BeZr2O5 [Cmcm, No. 63] | ML-HSE06 | heat of formation -3.29 eV/atom
Pb3Te2O8 [P21, No. 4], (100) face, from the bulk band edges | ML-r2SCAN | ionization potential 5.84 eV
Na2NiMg2F14 [Pc, No. 7] | ML-r²SCAN+U | estimated band gap 1.19 eV
Mn2CoSb2O8 [P21] | ML-HSE06 | estimated band gap 1.91 eV
bilayer CrITe3 | ML-r²SCAN+rVV10 (remark: this method failed a lab check) | separation work 0.287 J/m2
Ag3(BF4)Te [P213], (110) surface | ML-r²SCAN+rVV10 | ionization potential 6.01 eV
amorphous Sc68Ba32 oxynitride with 33% N | ML-r²SCAN with HSE06's shift (remark: a learned potential made the glass; this method failed a lab check) | estimated E_Tauc 3.16 eV
amorphous Ga82Hf18 oxide | ML-r²SCAN+rVV10 (remark: a learned potential made the glass) | formation energy -2.35 eV/atom
ZnCdSe (87.5% Zn)/MgSSe (6.25% Se), pseudomorphic on Zn0.5625Cd0.4375S(001) | ML-HSE06 + SOC (remark: this method failed a lab check) | CBO (second layer relative to the first layer) 0.66 eV
NaCa2TcAs2N2 [R3m, No. 160] | ML-r²SCANh | estimated band gap 1.21 eV
Dy2ZnO4 [C2/m, No. 12], (010) face, from the bulk band edges | ML-HSE06 (remark: 4f levels left out) | ionization potential 6.09 eV
rhombohedral GaF3(10-14)/tetragonal Cu2ZnSnS4(001) interface | ML-r²SCAN+rVV10 with HSE06 band edges | VBO (film relative to the substrate) -5.74 eV
NaLi3Mg4In3GaP8 [P4/nmm, No. 129] | ML-r2SCAN | bulk modulus K 49.8 GPa
Ba2V2O7 [Cmc21, No. 36] | ML-HSE06 | estimated band gap 3.84 eV
Ag2Cu2Hf3Se8 [P-1, No. 2], (112) face, from the bulk band edges | ML-HSE06 | ionization potential 5.71 eV
Pnma Ca2Si(011) on Fd-3m SrPd2(111) | ML-r²SCAN+rVV10 (remark: this method failed a lab check) | interface separation energy 1.89 J/m2